Compound	Symmetry	Theory	Result
ordered Ba0.5Sr0.5Cu	Pmmn, no. 59	ML-r2SCAN, quasi-harmonic to first order	average linear CTE at 300 K (r2SCAN) 18 ppm/°C
BiGeTe3	R3m, no. 160	ML-r2SCAN+rVV10	unscreened plasma frequency 3.5 eV